| Crystal | Symmetry | Functional | Result |
|---|---|---|---|
| Y3CoIr | P-1 | ML-DFT-r2SCAN | N(E<sub>F</sub>) 0.69 per eV per atom |
| Mg<sub>3</sub>Nb<sub>4</sub>Zn<sub>6</sub>Ge<sub>8</sub> | P2/m | ML-DFT-r2SCAN | ΔH<sub>f</sub> (incl. SOC) -0.2 eV/atom |
| BiAs<sub>2</sub>S<sub>4</sub> | P4/nnc | ML-r2SCAN+rVV10 | splitting of the top two valence bands 0.00 eV |
| SrCd<sub>2</sub>O<sub>3</sub> | Pmmn | ML-DFT-r2SCAN | electron density-of-states effective mass 0.24 m0 |
| TaGa<sub>15</sub>Ni<sub>7</sub>Ag<sub>7</sub>Ru<sub>2</sub> | C2 | ML-r2SCAN+rVV10 | volume scaling exponent of the magnetic moment 3.7 |
| Ca<sub>4</sub>Ta<sub>6</sub>O<sub>19</sub> | I23 | ML-DFT-r2SCAN | hole Fröhlich coupling constant 6 |
| Ga<sub>2</sub>Ti<sub>2</sub>O<sub>7</sub> | I4/m | ML-r2SCAN shifted to the HSE06 gap | Δn(589 nm) 0.09 |
| Ca<sub>2</sub>La<sub>2</sub>O<sub>5</sub> | P2<sub>1</sub>2<sub>1</sub>2<sub>1</sub> | ML-DFT-HSE06 | α<sub>el</sub> 16 Å³ per formula unit |
| Sr2La4ScCo3Pd5 | Pmm2 | ML-DFT-r2SCAN | ρ × λ (worst axis) 74 ×10⁻¹⁶ Ω m² |
| In<sub>2</sub>SLu | P-6m2 | ML-r2SCAN+rVV10 | K/G 2.6 |
| Ca<sub>7</sub>Zn<sub>2</sub>N<sub>6</sub> | C2/m | ML-DFT-r2SCAN | vibrational free energy at 1000 K -277 meV/atom |
| V6PtSb | Pm-3 | ML-DFT-r2SCAN | real part of the dielectric function at 633 nm -5 |
| Ti4CoNi5Ir4 | P3 | ML-DFT-r2SCAN | CIE L* 81 |
| orthorhombic bismuth chromite | - | ML-r2SCAN+U | J<sub>s</sub> 0.00 T |
| BaPd<sub>2</sub>Sb<sub>2</sub> | P2<sub>1</sub>/m | ML-r2SCAN+rVV10 | λ<sub>dip</sub> (reflectance) 477 nm |
| KSbS<sub>2</sub> | C2/c | ML-DFT-r2SCAN | r2SCAN band gap without spin-orbit coupling 1.7 eV |